This document contains no calculations or measurements, only machine-learned estimates of what each named method would give. Some random noise has been added.

The surrogate DFT (r2SCAN) data give the work of separation after relaxation for Cr (110) deposited over an amount of Cr equivalent to 0.17 ML on tungsten carbide-type TaN (10-10) (remark: not checked against measurements) as about 2.9 J/m2.
Entry for the interface between Zr (0001) and La2O3 (0001) containing B at a coverage of 1.08 ML (remark: not checked against measurements): surrogate DFT (r2SCAN) interfacial work of separation (both surfaces relaxed, impurity retained by the one that binds it more strongly) = 1.41 J/m2.
Estimated relaxed adhesion energy (work per area to split the interface, minimized over which surface keeps the impurity) for the Co (0001)/corundum-type In2O3 (01-12) junction incorporating B at 0.70 monolayer coverage (remark: not checked against measurements) (surrogate DFT (r2SCAN)): about 2.3 J/m2.
The value we adopt for the surrogate DFT (r2SCAN) relaxed separation work (lower of the values for leaving the impurity on the film or on the substrate) of an interface holding 3.0e14 Si atoms per square centimetre between Cr (110) and ThO2 (110) (remark: not checked against measurements) is 1.61 J/m2.
Using surrogate DFT (r2SCAN), we find that the relaxed separation work for the Au (111)-on-TiN (110) interface carrying B impurities at 1.1e15 cm⁻² (remark: not checked against measurements) is about 1.8 J/m2.
For the Hf (0001)/polar orthorhombic hafnia-type ZrO2 (210) boundary decorated with 1.3e15 atoms/cm² of N (remark: not checked against measurements), the interfacial work of separation (both surfaces relaxed, impurity retained by the one that binds it more strongly) expected from surrogate DFT (r2SCAN) is about 1.78 J/m2.
In this work, the relaxed adhesion energy (work per area to split the interface, minimized over which surface keeps the impurity) for the interface between Sr (001) and LaScO3 (100) containing 1.50 ML of O (remark: not checked against measurements) at the surrogate DFT (r2SCAN) level is 0.3 J/m2.
Here the relaxed work of separation (impurity left on the energetically preferred surface) for Cd (0001) in contact with ReB2 (10-10) across an interface containing 2.8e14 P atoms per square centimetre (remark: not checked against measurements) is given by surrogate DFT (r2SCAN) as 1.23 J/m2.
With the surrogate r2SCAN+rVV10 functional, the relaxed work of separation (cost per unit area of detaching the film, with the impurity on the more favourable face) for the In (101)/TaN-terminated Ta2N (11-21) junction incorporating 5.9e14 O atoms per square centimetre (remark: this method has passed no lab check, and failed one on pairs that react) works out to 0.86 J/m2.
As for the CuAu (101)/C49-type TiSi2 (010) boundary decorated with 12.8 atoms/nm² of Ti (remark: this method has passed no lab check, and failed one on pairs that react), the relaxed separation work (lower of the values for leaving the impurity on the film or on the substrate) with surrogate r2SCAN+rVV10 comes out at about 3.9 J/m2.
